Approximate values from a learned model for real and hypothetical materials

crystal  symmetry  case  method  thermal diffusivity of the lattice [mm²/s]
monoclinic K4HgMo3O12  #15  absolute temperature 300 K  ML-DFT-r2SCAN  0.337
orthorhombic ordered SrTi0.5Zr0.5O3  #29  absolute temperature 300 K  ML-DFT-r2SCAN  0.95
monoclinic RhAuSeBr  #15  absolute temperature 300 K  ML-DFT-r2SCAN  1.69
trigonal LaBiTiO6  #163  absolute temperature 300 K  ML-DFT-r2SCAN  1.58
cubic PbRh2O4  #227  absolute temperature 300 K  ML-DFT-r2SCAN  4.7
monoclinic Tb2Bi2H2Se2O13  #6  absolute temperature 300 K  ML-DFT-r2SCAN  0.59
triclinic SrAcNbSnO7  #2  absolute temperature 300 K  ML-r²SCAN+rVV10  1.17
tetragonal SmOI  #129  absolute temperature 300 K  ML-r²SCAN+rVV10  3.85
monoclinic Ac2(SiN2)S2  #12  absolute temperature 300 K  ML-DFT-r2SCAN  2.87
monoclinic CaMnP2O7  #14  absolute temperature 300 K  ML-r²SCAN+U  0.98
SbNaTe2  Pca21  at 300 K  ML-r²SCAN+rVV10  0.51
monoclinic NaAl3GeMo2O13  #5  absolute temperature 300 K  ML-DFT-r2SCAN  1.09
tetragonal ordered BaSi0.125Sn0.875As2  #122  absolute temperature 300 K  ML-r²SCAN+rVV10  0.47
monoclinic TiC2O6  #15  absolute temperature 300 K  ML-r²SCAN+rVV10  1.66
orthorhombic KAgThS3  #63  absolute temperature 300 K  ML-r²SCAN+rVV10  1.03
Ac2(CN2)O2  C2/m  at 300 K  ML-DFT-r2SCAN  4.1